Estimates from a network trained on simulations for real and hypothetical materials (not calculations)

With ML-r2SCAN+rVV10, we obtain for Cu(111) on RuO2(110) (rutile structure) an equilibrium interface separation d_eq of 1.37 Å.
Calculations on the ErAs(100) (Fm-3m)/Ca3Ti2O7(100) (Cmc2_1) contact with ML-r2SCAN+rVV10 with HSE06 band edges (remark: this method failed a lab check; 4f levels left out) yield a φ_Bp of 3.48 eV.
With ML-r²SCAN, we obtain for Ca4ZnSn8 [Pmm2] an imaginary part of the dielectric constant due to interband transitions at 0.5 eV of 105.
With ML-r2SCAN+rVV10, we obtain for C6H10EuBr3O11As2 [No. 15] a volume dependence of the magnetic moment, ∂ln m/∂ln V of 0.07.
Calculations on HfGaSbO6 [No. 102] with ML-r2SCAN shifted to the HSE06 gap yield a lowest photon energy with direct absorption coefficient α_dir ≥ 1 μm⁻¹ of 5.05 eV.
With ML-HSE06, we obtain for Sb6Pt7 [No. 11] an estimated energy gap including spin-orbit interaction of 0.00 eV.
With ML-r²SCAN, we obtain for Al3Ga4Ti2C3 [No. 129] an absorption cross section per unit volume of a small sphere in water from 700 to 1350 nm of 3.82 μm²/μm³.
With ML-r2SCAN+rVV10 with HSE06 band edges, we obtain for a nitrogen-on-tellurium substitution in InSiTe [No. 166] (remark: further charges may be stable) an acceptor level (0/−1) below E_c of 0.89 eV.
Calculations on PbInRh3S2 [No. 166] with ML-r²SCAN yield a solar absorptivity of the opaque material of 48.2 %.
Calculations on Si vacancy in BeSiAsP [Cc] with ML-HSE06 (remark: further charges may be stable) yield a donor level (+1/0) below E_c of 1.09 eV.
Calculations on Cs8AuIn8Ga3 [R-3c] with ML-r²SCAN yield an estimated energy gap including spin-orbit interaction of 0.88 eV.
With ML-r²SCAN, we obtain for La2Pd4ZnIn3 [R3m] a reflectivity at 650 nm of 61.8 %.